{"compound": "NaNbO3/LaScO3 on Sr0.5Ca0.5TiO3(001)", "method": "an ML model of a dielectric-dependent hybrid + spin-orbit coupling", "remark": "this method failed a lab check", "conduction band step from NaNbO3 to LaScO3 [eV]": 3.0}
{"compound": "PbHfO3/SrTiO3 interface, strained to SrTiO3 (001)", "method": "an ML model of a dielectric-dependent hybrid + spin-orbit coupling", "remark": "this method failed a lab check", "conduction band step from PbHfO3 to SrTiO3 [eV]": -0.3}
{"compound": "β-In0.25Ga1.75O3/β-Al1.25Ga0.75O3 on β-Al0.75Ga1.25O3(001)", "method": "an ML model of a dielectric-dependent hybrid + spin-orbit coupling", "remark": "this method failed a lab check", "conduction band step from β-In0.25Ga1.75O3 to β-Al1.25Ga0.75O3 [eV]": 1.4}
{"compound": "β-Al1.5Ga0.5O3/β-Al0.75In0.25GaO3 on β-Al0.5Ga1.5O3(−201)", "method": "an ML model of a dielectric-dependent hybrid + spin-orbit coupling", "remark": "this method failed a lab check", "conduction band step from β-Al1.5Ga0.5O3 to β-Al0.75In0.25GaO3 [eV]": -0.7}
{"compound": "β-(Al0.375Ga0.625)2O3/β-AlGaO3 interface, strained to β-Al0.5Ga1.5O3 (−201)", "method": "an ML model of a dielectric-dependent hybrid + spin-orbit coupling", "remark": "this method failed a lab check", "conduction band step from β-Al0.75Ga1.25O3 to β-AlGaO3 [eV]": 0.3}
{"compound": "Ba0.5Ca0.5Zr0.75Sn0.25O3/BiYO3 on SrHf0.25Ti0.75O3(001)", "method": "an ML model of a dielectric-dependent hybrid + spin-orbit coupling", "remark": "this method failed a lab check", "conduction band step from Ba0.5Ca0.5Zr0.75Sn0.25O3 to BiYO3 [eV]": -0.8}
{"compound": "BiAl0.75Y0.25O3/SrTiO3 interface, strained to SrTiO3 (001)", "method": "an ML model of a dielectric-dependent hybrid + spin-orbit coupling", "remark": "this method failed a lab check", "conduction band step from BiAl0.75Y0.25O3 to SrTiO3 [eV]": -0.1}
{"compound": "BaHf0.75Ti0.25O3/LaScO3 interface, strained to Ba0.5Pb0.5TiO3 (001)", "method": "an ML model of a dielectric-dependent hybrid + spin-orbit coupling", "remark": "this method failed a lab check", "conduction band step from BaHf0.75Ti0.25O3 to LaScO3 [eV]": 2.0}
{"compound": "β-(Al0.375Ga0.625)2O3/β-Al1.25In0.25Ga0.5O3 interface, strained to β-AlIn0.25Ga0.75O3 (010)", "method": "an ML model of a dielectric-dependent hybrid + spin-orbit coupling", "remark": "this method failed a lab check", "conduction band step from β-Al0.75Ga1.25O3 to β-Al1.25In0.25Ga0.5O3 [eV]": 0.0}
{"compound": "BaZr0.5Sn0.5O3/BaZr0.25Ti0.75O3 interface, strained to NdScO3 (001)", "method": "an ML model of a dielectric-dependent hybrid + spin-orbit coupling", "remark": "this method failed a lab check", "conduction band step from BaZr0.5Sn0.5O3 to BaZr0.25Ti0.75O3 [eV]": -2.7}
{"compound": "Na0.5Ag0.5NbO3/KTaO3 interface, strained to PbZr0.75Sn0.25O3 (001)", "method": "an ML model of a dielectric-dependent hybrid + spin-orbit coupling", "remark": "this method failed a lab check", "conduction band step from Na0.5Ag0.5NbO3 to KTaO3 [eV]": 0.4}
{"compound": "β-(In0.25Ga0.75)2O3/β-AlIn0.25Ga0.75O3 interface, strained to β-Ga2O3 (−201)", "method": "an ML model of a dielectric-dependent hybrid + spin-orbit coupling", "remark": "this method failed a lab check", "conduction band step from β-In0.5Ga1.5O3 to β-AlIn0.25Ga0.75O3 [eV]": 0.8}
{"compound": "β-Al0.5In0.5GaO3/β-Ga2O3 on β-AlIn0.25Ga0.75O3(010)", "method": "an ML model of a dielectric-dependent hybrid + spin-orbit coupling", "remark": "this method failed a lab check", "conduction band step from β-Al0.5In0.5GaO3 to β-Ga2O3 [eV]": 0.1}
{"compound": "La0.5Y0.5Al0.75Sc0.25O3/Ba0.5Pb0.5SnO3 interface, strained to SrTiO3 (001)", "method": "an ML model of a dielectric-dependent hybrid + spin-orbit coupling", "remark": "this method failed a lab check", "conduction band step from La0.5Y0.5Al0.75Sc0.25O3 to Ba0.5Pb0.5SnO3 [eV]": -3.4}
{"compound": "Sr0.5Ca0.5SnO3/NaSbO3 interface, strained to LaScO3 (001)", "method": "an ML model of a dielectric-dependent hybrid + spin-orbit coupling", "remark": "this method failed a lab check", "conduction band step from Sr0.5Ca0.5SnO3 to NaSbO3 [eV]": -1.6}
{"compound": "BaZrO3/SrTiO3 interface, strained to SrZr0.75Sn0.25O3 (001)", "method": "an ML model of a dielectric-dependent hybrid + spin-orbit coupling", "remark": "this method failed a lab check", "conduction band step from BaZrO3 to SrTiO3 [eV]": -1.3}
{"compound": "β-AlGaO3/β-AlIn0.5Ga0.5O3 on β-AlIn0.25Ga0.75O3(001)", "method": "an ML model of a dielectric-dependent hybrid + spin-orbit coupling", "remark": "this method failed a lab check", "conduction band step from β-AlGaO3 to β-AlIn0.5Ga0.5O3 [eV]": -0.8}
{"compound": "β-Al0.75In0.5Ga0.75O3/β-(Al0.75Ga0.25)2O3 interface, strained to β-Al0.25Ga1.75O3 (−201)", "method": "an ML model of a dielectric-dependent hybrid + spin-orbit coupling", "remark": "this method failed a lab check", "conduction band step from β-Al0.75In0.5Ga0.75O3 to β-Al1.5Ga0.5O3 [eV]": 1.1}
{"compound": "β-(In0.25Ga0.75)2O3/β-AlGaO3 interface, strained to β-AlIn0.5Ga0.5O3 (010)", "method": "an ML model of a dielectric-dependent hybrid + spin-orbit coupling", "remark": "this method failed a lab check", "conduction band step from β-In0.5Ga1.5O3 to β-AlGaO3 [eV]": 1.5}
{"compound": "PbZr0.75Ti0.25O3/PbSnO3 interface, strained to LaScO3 (001)", "method": "an ML model of a dielectric-dependent hybrid + spin-orbit coupling", "remark": "this method failed a lab check", "conduction band step from PbZr0.75Ti0.25O3 to PbSnO3 [eV]": -0.5}
{"compound": "SrSnO3/Ba0.5Sr0.5TiO3 interface, strained to KTa0.75Sb0.25O3 (001)", "method": "an ML model of a dielectric-dependent hybrid + spin-orbit coupling", "remark": "this method failed a lab check", "conduction band step from SrSnO3 to Ba0.5Sr0.5TiO3 [eV]": -0.2}
{"compound": "β-Al1.25In0.25Ga0.5O3/β-(Al0.125Ga0.875)2O3 interface, strained to β-AlGaO3 (010)", "method": "an ML model of a dielectric-dependent hybrid + spin-orbit coupling", "remark": "this method failed a lab check", "conduction band step from β-Al1.25In0.25Ga0.5O3 to β-Al0.25Ga1.75O3 [eV]": -0.5}
{"compound": "PbZrO3/LaYO3 on Ba0.5Sr0.5Zr0.5Ti0.5O3(001)", "method": "an ML model of a dielectric-dependent hybrid + spin-orbit coupling", "remark": "this method failed a lab check", "conduction band step from PbZrO3 to LaYO3 [eV]": 2.8}
{"compound": "β-(Al0.75Ga0.25)2O3/β-AlIn0.5Ga0.5O3 interface, strained to β-Al0.75Ga1.25O3 (010)", "method": "an ML model of a dielectric-dependent hybrid + spin-orbit coupling", "remark": "this method failed a lab check", "conduction band step from β-Al1.5Ga0.5O3 to β-AlIn0.5Ga0.5O3 [eV]": -1.6}